monoclinic MgAl2SiN4 [Pc], interstitial H by ML-r2SCAN, against HSE06's band edges -> depth of the defect's deepest level from the nearer band edge 2.20 eV